Rough figures, taken from calculations and perturbed at random

1. monoclinic HfO2 (space group P21/c), single Li interstitial as a nearest neighbour of N at a site normally held by O: approximate HSE06 binding energy with pair and constituents neutral 3.86 eV